These calculated values have been blurred a little, so none is exact.

Question: For the silicon-scandium pair (Si_Zr–Sc_Zr) in monoclinic zirconium(IV) oxide, what is the Eb (neutral defects, isolated defects minus complex) in approximate hybrid DFT (HSE06)? Answer: about 1.11 eV.
When the hydrogen-yttrium pair (H_i–Y_Hf) in hafnium(IV) silicate (HfSiO4) (I41/amd, no. 141) is treated with approximate hybrid DFT (HSE06), the Eb (neutral defects, isolated defects minus complex) is 6.8 eV.
Based on approximate hybrid DFT (HSE06), the Eb (neutral defects, isolated defects minus complex) for the gallium-carbon pair (Ga_In–C_O) in cubic diindium trioxide is estimated at about 0.61 eV.
Approximate hybrid DFT (HSE06) Eb (neutral defects, isolated defects minus complex) for Te on As's site next to Te on As's site in CuAu-I ordered InGaAs2 (P-4m2, an ordered alloy): -0.06 eV.
The Eb (neutral defects, isolated defects minus complex) obtained with approximate hybrid DFT (HSE06) for the gallium-carbon pair (Ga_Si–C_Si) in low quartz (silicon(IV) oxide) is about 1.38 eV.
System: the nitrogen-aluminum pair (N_Te–Al_Zn) in zinc telluride (ZnTe); functional: approximate hybrid DFT (HSE06); Eb (neutral defects, isolated defects minus complex): 3.53 eV.
The approximate hybrid DFT (HSE06) functional places the Eb (neutral defects, isolated defects minus complex) for K on Sn's site next to K on Sn's site in α-SnO (P4/nmm) at -0.33 eV.
Our approximate hybrid DFT (HSE06) estimate of the Eb (neutral defects, isolated defects minus complex) for the magnesium-boron pair (Mg_Si–B_Si) in beta-trisilicon tetranitride (P63/m, no. 176) is about 1.2 eV.
System: the sodium-gallium pair (Na_Cd–Ga_Cd) in cadmium(II) telluride (CdTe); functional: approximate hybrid DFT (HSE06); Eb (neutral defects, isolated defects minus complex): 2.6 eV.
Note that the approximate hybrid DFT (HSE06) Eb (neutral defects, isolated defects minus complex) for the carbon-magnesium pair (C_i–Mg_C) in carbon (C) (Fd-3m, no. 227) (remark: Mg_C–C_i(0) has rearranged away from the named sites) is 4.70 eV.
With approximate hybrid DFT (HSE06), the Eb (neutral defects, isolated defects minus complex) for F on O's site next to a vacancy of Ge in rutile GeO2 (P42/mnm) (remark: the host may rearrange around F_O–v_Ge(0); F_O–v_Ge can rearrange into a lower defect; v_Ge(0) can rearrange into a lower defect; the host may rearrange around v_Ge(0); v_Ge can rearrange into a lower defect) is about 3.26 eV.
For the Eb (neutral defects, isolated defects minus complex) for an indium–arsenic divacancy (V_In–V_As) in CuAu-I ordered InGaAs2 (modeled as an ordered alloy) (remark: v_In can rearrange into a lower defect), the approximate hybrid DFT (HSE06) value is about 2.31 eV.
When C on Si's site next to Sn on Si's site in diamond cubic Si (Fd-3m) is treated with approximate hybrid DFT (HSE06), the Eb (neutral defects, isolated defects minus complex) is 0.69 eV.
The approximate hybrid DFT (HSE06) value of the Eb (neutral defects, isolated defects minus complex) for Al on B's site next to C on B's site in h-BN (P63/mmc) is -0.16 eV.
